Output of a DFT surrogate (not first-principles results)

Calculations on the Zr₅Te₄ (110)/Zn₂SnO₄ (010) [spinel (110)] interface with ML-r2SCAN+rVV10 with HSE06 band edges (remark: this method failed a lab check) yield an electron barrier of -0.04 eV.
With ML-r2SCAN+rVV10 with HSE06 band edges, we obtain for the ZrNi₃ (0001)/SrO (100) interface (remark: this method failed a lab check) an electron barrier of 1.19 eV.